ML-r2SCAN predicts that the K₆S₇ (001) surface [P2₁/m, monoclinic] (from the bulk band edges) has a valence band maximum below the vacuum level of 3.2 eV.

ML-r2SCAN+rVV10 gives the (112) surface of Ba6Ag24PtS17 [I4/mmm] (from the bulk band edges) a valence band maximum below the vacuum level of 4.6 eV.